According to ML-DFT (PBEsol), C8 Lu9 Th1 Zr1 (C2/m) has a shear modulus of 65 GPa. At the ML-RPBE level, a (22-1)-oriented ordered AuGaSe0.5S1.5 surface (C2) shows an adsorption energy of H by RPBE of 0.27 eV. At the ML-r2SCAN+rVV10 level, Cs3KCu6S5 (P31m) shows a formation energy of -0.73 eV per atom. According to ML-hybrid DFT (HSE06), Au1 K1 O2 (Cmcm) has an electronic permittivity of 3.38.